# Values estimated by a neural network for known or invented materials (not first-principles results)

Compound & Symmetry & System & Theory & Remark & Result \\
\hline
K$_{3}$P (tripotassium phosphide) & P6$_{3}$/mmc & - & ML-r2SCAN and r2SCAN+rVV10 & - & static k value 11.7 \\
Sr$_{2}$Cu$_{6}$As$_{5}$ & I4/mmm & - & ML-DFT-r2SCAN & - & plasma frequency ω$_{p}$ 3.41 eV \\
C15H18BrYO4S & P21 & - & ML-r2SCAN+rVV10 & - & average electron effective mass 7.2 mₑ \\
HfSiS/monolayer MoSe$_{2}$ contact & - & - & ML-r2SCAN+rVV10 with HSE06 band edges & this method failed a lab check & n-SBH 0.98 eV \\
GaSb & F-43m & Ga vacancy & ML-r2SCAN with HSE06 band edges & further charges may be stable & (0/-1) CTL above the VBM 0.00 eV \\
YNi$_{2}$Si & R$\bar{3}$m & v$_{Si}$[0], Si-rich & ML-DFT-r2SCAN & - & E$_{f}$ 3.57 eV \\
Sr$_{2}$Pt$_{4}$CuAl$_{3}$ & P$\bar{4}$m2 & - & ML-DFT-r2SCAN & - & estimated band gap 0.00 eV \\
AgSn$_{2}$AlS$_{4}$ & I$\bar{4}$2m & - & ML-r2SCAN+rVV10, without spin-orbit coupling, over all directions & - & average electron effective mass 0.45 mₑ \\